Approximate values from a learned model (not simulated directly):

* Ta2O5-TiO2-SiO2 glass (molar ratio 53.8:27.7:18.5): ML-r2SCAN+rVV10 (remark: a learned potential made the glass) formation energy E_f -3.1 eV/atom
* amorphous Hf62Te23Ti9Zr6 oxide: ML-r2SCAN+rVV10 (remark: a learned potential made the glass) formation energy E_f -3.1 eV/atom
* Nb2O5-SiO2 glass (molar ratio 81.8:18.2): ML-r2SCAN+rVV10 (remark: a learned potential made the glass) formation energy E_f -2.8 eV/atom
* Si0.54Zr0.21Al0.18La0.07O1.18N0.46 glass: ML-r2SCAN+rVV10 (remark: a learned potential made the glass) formation energy E_f -2.6 eV/atom
* Sn59Ir34Si7 glass: ML-r²SCAN (remark: a learned potential made the glass) formation energy E_f -0.1 eV/atom
* amorphous Ta68Pb20Ti8Ge4 oxide: ML-r2SCAN+rVV10 (remark: a learned potential made the glass) formation energy E_f -2.8 eV/atom
* Sr0.45P0.42Si0.13O0.76N0.67 glass: ML-r2SCAN+rVV10 (remark: a learned potential made the glass) formation energy E_f -2.1 eV/atom
* amorphous Ni37W34Y19Si10 oxide: ML-r2SCAN+rVV10 (remark: a learned potential made the glass) formation energy E_f -2.5 eV/atom
* B96N4 glass (mass density 2.406 g cm⁻³): ML-r2SCAN+rVV10 (remark: a learned potential made the glass) formation energy E_f 0.2 eV/atom
* Nb2O5-TiO2-TeO2-B2O3 glass (molar ratio 25.5:33.6:32.2:8.7): ML-r2SCAN+rVV10 (remark: a learned potential made the glass) formation energy E_f -2.5 eV/atom
* amorphous Si49Ta36B15 oxide: ML-r2SCAN+rVV10 (remark: a learned potential made the glass) formation energy E_f -2.9 eV/atom
* amorphous Zn48Ba32Y20 oxynitride with 47% N: ML-r2SCAN+rVV10 (remark: a learned potential made the glass) formation energy E_f -1.7 eV/atom
* Al2O3-SrO-B2O3 glass (molar ratio 39.8:43.8:16.4): ML-r2SCAN+rVV10 (remark: a learned potential made the glass) formation energy E_f -3.1 eV/atom
* B2O3-ZnO glass (molar ratio 46:54): ML-r2SCAN+rVV10 (remark: a learned potential made the glass) formation energy E_f -2.2 eV/atom
* amorphous B52Al30C18 oxide: ML-r2SCAN+rVV10 (remark: a learned potential made the glass) formation energy E_f -2.6 eV/atom
* Ga2O3-In2O3-GeO2 glass (molar ratio 37.5:29.2:33.3): ML-r2SCAN+rVV10 (remark: a learned potential made the glass) formation energy E_f -1.9 eV/atom
* amorphous Mo48B24Fe28: ML-r²SCAN (remark: a learned potential made the glass) formation energy E_f 0.1 eV/atom
* amorphous Si51Na16P17Ti16 oxide: ML-r2SCAN+rVV10 (remark: a learned potential made the glass) formation energy E_f -2.9 eV/atom
* Si0.73B0.27O0.66N0.8 glass: ML-r2SCAN+rVV10 (remark: a learned potential made the glass) formation energy E_f -1.7 eV/atom
* Te77Ti19Se4 glass: ML-r2SCAN+rVV10 (remark: a learned potential made the glass) formation energy E_f -0.2 eV/atom
* amorphous W39Hf38Zr23 oxide: ML-r2SCAN+rVV10 (remark: a learned potential made the glass) formation energy E_f -3.0 eV/atom
* Si0.71La0.29O1.37N0.32 glass: ML-r2SCAN+rVV10 (remark: a learned potential made the glass) formation energy E_f -2.8 eV/atom
* Co74Hf26 glass: ML-r²SCAN (remark: a learned potential made the glass) formation energy E_f -0.1 eV/atom
* ZnO-Al2O3-Ga2O3-SiO2 glass (molar ratio 50.6:13.9:12.7:22.8): ML-r2SCAN+rVV10 (remark: a learned potential made the glass) formation energy E_f -2.3 eV/atom